All results below come from a machine-learned surrogate that estimates what the named method would give; none is a calculation or measurement. Some random noise has been added.

Checked the ML-HSE06 attachment energy (one extra neutral interstitial joining a neutral cluster, positive if bound) for the defect in Ge (Fd-3m) made by adding a single Pt interstitial to the vacancy-centred SeV cluster and got about 2.9 eV.
The value we adopt for the ML-HSE06 neutral binding energy (referenced to the two isolated neutral defects, positive if pairing is favoured) of silicon containing substitutional Ru on the Si site and the Ag_i defect as nearest neighbours is about 2.42 eV.
Checked the ML-r2SCAN energy of segregation (dopant at the optimal interface site minus dopant in the semiconductor) for the S_Si substitutional defect at the amorphous Tm0.7Al0.3O0.91N0.39/SiGe3(001) interface (remark: an idealized interface; a learned potential made the glass) and got -2.6 eV.
Estimated relaxed adhesion energy (work per area to split the interface, minimized over which surface keeps the impurity) for Ag(111) on α-MoB-type MoB(112) with N at a coverage of 1/2 ML trapped beneath the film (remark: this method has passed no lab check, and failed one on pairs that react) (ML-r2SCAN+rVV10): 1.3 J/m2.
ML-r2SCAN predicts the interfacial segregation energy for a substitutional Te atom at the interface between Pd5B2 and Ge(001) (remark: an idealized interface) to be -2.09 eV.
Note on an interface holding C at 6.7 atoms per nm² between Pb(111) and La2SiO5(100) (X1 oxyorthosilicate structure) (remark: not checked against measurements): work of separation with ML-r2SCAN is 0.0 J/m2.
The entry for a single Ga atom replacing Mo with a vacancy left by a missing S atom as its nearest neighbour in monolayer MoS2 (remark: all defects neutral) records the ML-HSE06 pairwise binding energy as about 2.3 eV.
In ML-r2SCAN, the best-site segregation energy (interface minus semiconductor interior) associated with the LaSn3/Si(001) heterointerface hosting a single Ni interstitial (remark: an idealized interface) is -1.6 eV.
